Output of a DFT surrogate:

At the ML-r2SCAN meta-GGA level, Hf₈VFeIr₆ (#11) shows an ωp of 2.93 eV. According to ML-r2SCAN meta-GGA, Ca2Ge6Be (Fm-3m) has a r2SCAN plasma frequency of 5.23 eV. According to ML-r2SCAN meta-GGA, HfCoPt₂ (#35) has an ωp of 3.14 eV. According to ML-r2SCAN meta-GGA, MoPt₅ (#65) has an ωp of 4.49 eV. According to ML-r2SCAN meta-GGA, TiMo3B4 (Amm2) has an ωp of 4.92 eV. According to ML-r2SCAN meta-GGA, YTi₂Ir₂ (#139) has an ωp of 3.44 eV. At the ML-r²SCAN+rVV10, from the Fermi surface level, LaZnSb (#156) shows an average plasma frequency of 1.01 eV. According to ML-r2SCAN meta-GGA, SrGaAg4Zn2 (R-3m) has an ωp of 6.03 eV. At the ML-r2SCAN meta-GGA level, Ca2NiGe2 (C2/m) shows an ωp of 3.16 eV. At the ML-r²SCAN, from the Fermi surface level, MoRh₅ (#189) shows an average plasma frequency of 5.14 eV. According to ML-r2SCAN meta-GGA, Y₄Pd₁₂Mg (#229) has an ωp of 3.54 eV. At the ML-r2SCAN meta-GGA level, HfIrMoSb (#99) shows an ωp of 2.55 eV.